Within ML-r²SCAN, YCu<sub>4</sub>In<sub>8</sub> (310) in I4/mmm, #139 is found to have a surface energy of 0.60 J/m².

Ti<sub>4</sub>Ga<sub>3</sub>Co<sub>4</sub>Ge (112) in P4/mmm, #123 was studied in ML-r²SCAN, where its surface energy equals 1.99 J/m².

Cu<sub>2</sub>ZnI<sub>4</sub> (101) in I-42m, #121 was studied in ML-r²SCAN, where its surface energy equals 0.14 J/m².

Nb<sub>3</sub>W<sub>2</sub>Si<sub>3</sub>C (110) in C2/m, #12 was studied in ML-r²SCAN, where its surface energy equals 2.30 J/m².

Within ML-r²SCAN, Mg<sub>2</sub>YTaO<sub>6</sub> (10-1) in P2<sub>1</sub>/c, #14 is found to have a surface energy of 1.33 J/m².

The (01-11) surface of Ti5TaC3 in P-3m1 was studied in ML-r²SCAN, where its surface energy equals 2.25 J/m².

Within ML-r²SCAN, the (110) surface of Mg15NiSe16 in Im-3m is found to have a surface energy of 0.60 J/m².

Within ML-r²SCAN, Ta<sub>3</sub>Au<sub>4</sub>Cd<sub>3</sub> (113) in P4/mmm, #123 is found to have a surface energy of 1.34 J/m².

WPd<sub>3</sub> (0001) in P6<sub>3</sub>/mmc, #194 was studied in ML-r²SCAN, where its surface energy equals 1.82 J/m².

Within ML-r²SCAN, GaVGeO<sub>5</sub> (010) in Pnma, #62 is found to have a surface energy of 0.73 J/m².

NaHf<sub>2</sub>N<sub>3</sub> (130) in Cmcm, #63 was studied in ML-r²SCAN, where its surface energy equals 1.29 J/m².

Within ML-r²SCAN, BaPd<sub>2</sub>Te (10-13) in P6<sub>3</sub>/mmc, #194 is found to have a surface energy of 0.63 J/m².